Estimated by a model fitted to DFT

With ML-r2SCAN+rVV10, we obtain for K3OI(100) on a BaF2(111) substrate an ideal work of separation (W_sep) of 0.55 J/m².
Calculations on YN(100) on a K2PdCl4(001) substrate with ML-r2SCAN+rVV10 yield an ideal work of separation (W_sep) of 0.48 J/m².
With ML-r2SCAN+rVV10, we obtain for Cr3C2(101) on a Ti(10-10) substrate an ideal work of separation (W_sep) of 5.66 J/m².
Calculations on Na3P(0001) on a cubic CdSe(110) substrate with ML-r2SCAN+rVV10 yield an ideal work of separation (W_sep) of 0.74 J/m².
Calculations on Co2AlSi2(0001) on a ZrSiO4(100) substrate with ML-r2SCAN+rVV10 (remark: this method failed a lab check: work of separation) yield an ideal work of separation (W_sep) of 0.8 J/m².
With ML-r2SCAN+rVV10, we obtain for Si(110) on a Cu3NbSe4(110) substrate an ideal work of separation (W_sep) of 1.08 J/m².
With ML-r2SCAN+rVV10, we obtain for YPt3(111) on a CaPtF6(01-12) substrate (remark: this method failed a lab check: work of separation) an ideal work of separation (W_sep) of 1.24 J/m².
With ML-r2SCAN+rVV10, we obtain for R-3m CaCN2(11-20) on R-3m Bi2Te2S(0001) an ideal work of separation (W_sep) of 0.33 J/m².
Calculations on ScGe(010) on a tetragonal BaTiO3(110) substrate with ML-r2SCAN+rVV10 (remark: this method failed a lab check: work of separation) yield an ideal work of separation (W_sep) of 1.51 J/m².
With ML-r2SCAN+rVV10, we obtain for NaNO3(0001) on a Ca3VN3(010) substrate an ideal work of separation (W_sep) of 0.8 J/m².
Calculations on Cr(110) in contact with TiAl-terminated antiperovskite-structured Ti3AlC(111) with ML-r2SCAN+rVV10 (remark: this method has passed no lab check, and failed one on pairs that react) yield a separation work of 4.42 J/m².
Calculations on Im-3m Fe(111) on I41md NbAs(001) with ML-r2SCAN+rVV10 yield an ideal work of separation (W_sep) of 4.86 J/m².
Calculations on Pnnm NiSb2(101) on P63/mmc PtSn(10-11) with ML-r2SCAN+rVV10 yield an ideal work of separation (W_sep) of 1.9 J/m².
Calculations on Co2B(101) on an Y2C(0001) substrate with ML-r2SCAN+rVV10 yield an ideal work of separation (W_sep) of 3.73 J/m².
With ML-r2SCAN+rVV10, we obtain for P63/mmc Dy(0001) on P63/mmc GaSe(0001) (remark: this method failed a lab check: work of separation) an ideal work of separation (W_sep) of 1.55 J/m².
Calculations on Zr3Si(110) on a NbAs(103) substrate with ML-r2SCAN+rVV10 yield an ideal work of separation (W_sep) of 3.41 J/m².
With ML-r2SCAN+rVV10, we obtain for Na4OI2(001) on an AgAlTe2(101) substrate an ideal work of separation (W_sep) of 0.21 J/m².
With ML-r2SCAN+rVV10, we obtain for Y3Ge4(001) on a Mo(110) substrate an ideal work of separation (W_sep) of 3.26 J/m².
Calculations on HfB2(0001) on a ZrRh3(111) substrate with ML-r2SCAN+rVV10 yield an ideal work of separation (W_sep) of 5.36 J/m².
Calculations on Pt(001) in contact with Si-terminated A15-structured V3Si(111) with ML-r2SCAN+rVV10 (remark: this method has passed no lab check, and failed one on pairs that react) yield a separation work of 5.34 J/m².
With ML-r2SCAN+rVV10, we obtain for Au(111) on a K3As(10-10) substrate (remark: this method failed a lab check: work of separation) an ideal work of separation (W_sep) of 0.76 J/m².
With ML-r2SCAN+rVV10, we obtain for Nb3B2(100) on a Ti3B4(001) substrate an ideal work of separation (W_sep) of 4.02 J/m².
Calculations on TiSe(10-10) on a ZrPtGe(001) substrate with ML-r2SCAN+rVV10 yield an ideal work of separation (W_sep) of 1.65 J/m².
Calculations on NbSb2(10-1) on a CoSi2(111) substrate with ML-r2SCAN+rVV10 yield an ideal work of separation (W_sep) of 1.51 J/m².
Calculations on P-3m1 La2O3(01-11) on R-3m KErS2(0001) with ML-r2SCAN+rVV10 yield an ideal work of separation (W_sep) of 0.33 J/m².
Calculations on Fd-3m YRh2(100) on Fm-3m ScAs(100) with ML-r2SCAN+rVV10 yield an ideal work of separation (W_sep) of 2.57 J/m².
Calculations on AgLaOS(102) on a Bi2OS2(001) substrate with ML-r2SCAN+rVV10 yield an ideal work of separation (W_sep) of 0.78 J/m².
With ML-r2SCAN+rVV10, we obtain for ZrS(001) on a TaIr3(100) substrate an ideal work of separation (W_sep) of 2.39 J/m².
With ML-r2SCAN+rVV10, we obtain for tetragonal YSi2(001) on a MnTe(10-10) substrate (remark: this method failed a lab check: work of separation) an ideal work of separation (W_sep) of 0.8 J/m².
With ML-r2SCAN+rVV10, we obtain for Pm-3m TiTc(110) on P4/mmm SrNb4O6(001) an ideal work of separation (W_sep) of 1.84 J/m².
Calculations on Ge2Sb2Te5(0001) on an InP(111)B substrate with ML-r2SCAN+rVV10 yield an ideal work of separation (W_sep) of 0.41 J/m².
Calculations on Zr(0001) on MoB(112) (α-MoB structure) with ML-r2SCAN+rVV10 (remark: this method has passed no lab check, and failed one on pairs that react) yield a separation work of 4.38 J/m².